Compound	Symmetry	Functional	Estimated VBM–CBM gap [eV]
Ag2GaAsSe4	#82	ML-DFT-HSE06	1.31
Li3CrF6	R3	ML-DFT-HSE06	6.08
Ca7MnCo4F24	P-31c	ML-DFT-HSE06	4.72
Mn2Ge4O3F6	#44	ML-DFT-HSE06	3.92
TaAs	P-6m2	ML-DFT-HSE06	0.00
Ba7Ca2La7Au7Se8S15	#63	ML-DFT-HSE06	2.26
CuCoBrCl3	#1	ML-HSE06+D3	2.22
Y2ScInS6	#146	ML-DFT-HSE06	2.82